Formula  Method  Remark  Vth change [V]
amorphous SiO2–HfO2 dielectric stack incorporating a layer of Zr–Li–O with cation fractions of 75% Zr and 25% Li  ML-r2SCAN  a learned potential made the glass; this method failed a lab check; the HfO2 is largely crystalline  -0.362
amorphous SiO2–HfO2 dielectric stack incorporating a layer of Nb–V–O with cation fractions of 75% Nb and 25% V  ML-r2SCAN  a learned potential made the glass; this method failed a lab check; the HfO2 is largely crystalline  -0.276
a-SiO2/a-HfO2 interface with HoO_x interlayer  ML-r2SCAN  a learned potential made the glass; this method failed a lab check; the HfO2 is largely crystalline  -0.340
amorphous SiO2/HfO2 with an oxide layer of 75% Sr and 25% Ta  ML-r2SCAN  a learned potential made the glass; this method failed a lab check; the HfO2 is largely crystalline  -0.932